monoclinic As2Sr3 (C2/m), neutral vacancy on the arsenic sublattice (V_As), arsenic chemical potential at its upper limit by ML-r2SCAN+rVV10 -> energy of formation 3.66 eV
tetragonal Ag4SnI6 (P4/mnc), neutral vacancy on the iodine sublattice (V_I), iodine chemical potential at its upper limit by ML-r2SCAN+rVV10 -> energy of formation 2.01 eV
trigonal TlAs3O8 (P-3), neutral vacancy on the thallium sublattice (V_Tl), thallium chemical potential at its upper limit by ML-DFT-r2SCAN -> energy of formation 2.98 eV
triclinic ScTa3N6 (P1), neutral vacancy on the scandium sublattice (V_Sc), scandium chemical potential at its upper limit by ML-DFT-r2SCAN -> energy of formation 8.52 eV
Cu2BeO2 (I4/mmm), neutral O vacancy, O-rich by ML-DFT-r2SCAN -> energy of formation 4.29 eV
monoclinic Ni3Pd2Pt7Rh10 (Cm), neutral vacancy on the platinum sublattice (V_Pt), platinum chemical potential at its upper limit by ML-DFT-r2SCAN -> energy of formation 1.43 eV
LuMg3Ag5 (P-6), neutral Ag vacancy, Ag-rich by ML-DFT-r2SCAN -> energy of formation 0.71 eV
Ni7PdGe8 (P-1), neutral Ni vacancy, Ni-rich by ML-DFT-r2SCAN -> energy of formation 1.24 eV